Estimates for ideal, clean interfaces

| crystal | method | remark | work of separation [J/m²] |
|---|---|---|---|
| P63/mmc Hf(0001) on R-3m Sb2Te3(0001) | ML-estimated r²SCAN+rVV10 | this method failed a lab check: work of separation | 1.85 |
| SiO₂ (101) (P4₁2₁2) covered by LiNbO₂ (0001) | ML-estimated r²SCAN+rVV10 | - | 1.83 |
| CuSe₂ (010) covered by DyH₂ (110) | ML-estimated r²SCAN+rVV10 | - | 2.26 |
| P63/mmc Dy(10-10) on P63mc Ru7B3(10-10) | ML-estimated r²SCAN+rVV10 | - | 4.4 |
| ZnF₂ (100) covered by MgB₂ (101̄0) | ML-estimated r²SCAN+rVV10 | this method failed a lab check: work of separation | 1.8 |
| Os (0001) covered by TiC (100) | ML-estimated r²SCAN+rVV10 | - | 3.86 |
| Pmn21 Te2SO7(110) on P42/mnm FeF2(101) | ML-estimated r²SCAN+rVV10 | - | 0.86 |
| P-1 HfZrO4(101) [baddeleyite (-101)] on Pmc21 AlInN2(010) [wurtzite (10-10)] | ML-estimated r²SCAN+rVV10 | - | 2.18 |
| RbErO₂ (101̄4) covered by TaB₂ (0001) | ML-estimated r²SCAN+rVV10 | this method failed a lab check: work of separation | 1.28 |
| Pm-3m TbMg(100) on Fm-3m CaSe(100) | ML-estimated r²SCAN+rVV10 | this method failed a lab check: work of separation | 0.96 |
| Cmcm CrB(010) on P4/mmm Ba2Nb5O9(001) | ML-estimated r²SCAN+rVV10 | - | 4.23 |
| Pm-3m PrHg(110) on Pm-3m Fe4N(111) | ML-estimated r²SCAN+rVV10 | - | 2.93 |
| LiH (100) covered by bcc W (110) | ML-estimated r²SCAN+rVV10 | this method failed a lab check: work of separation | 1.3 |
| R-3m CsICl2(12-32) on Pnma Ca2GeO4(100) | ML-estimated r²SCAN+rVV10 | - | 0.48 |
| Nb₂O₅ (100) covered by WSe₂ (0001) | ML-estimated r²SCAN+rVV10 | - | 0.38 |
| P63/mmc Mg(10-10) on P-3m1 CaMg2Sb2(0001) | ML-estimated r²SCAN+rVV10 | this method failed a lab check: work of separation | 0.8 |
| TiN (001)/B-ended MgB₂ (101̄4) interface | ML-estimated r²SCAN+rVV10 | this method has passed no lab check, and failed one on pairs that react | 1.08 |
| Bi₂GeTe₄ (0001) covered by hexagonal Si₃N₄ (101̄0) | ML-estimated r²SCAN+rVV10 | - | 0.68 |
| BaZnO₂ (101̄2) covered by TaB₂ (101̄2) | ML-estimated r²SCAN+rVV10 | this method failed a lab check: work of separation | 2.5 |
| Fd-3m MgCu2(100) on P21/c Pt5Se4(001) | ML-estimated r²SCAN+rVV10 | - | 1.97 |
| P41212 SiO2(001) on R-3 BaSnF6(01-12) | ML-estimated r²SCAN+rVV10 | - | 2.15 |
| P63/mmc Sr(10-11) on P42/mnm MoO2(100) | ML-estimated r²SCAN+rVV10 | - | 2.43 |
| MgAu (111) covered by NdGa₂ (101̄1) | ML-estimated r²SCAN+rVV10 | - | 2.06 |
| Rb₂O (110) covered by Pt₅Se₄ (001) | ML-estimated r²SCAN+rVV10 | this method failed a lab check: work of separation | 1.13 |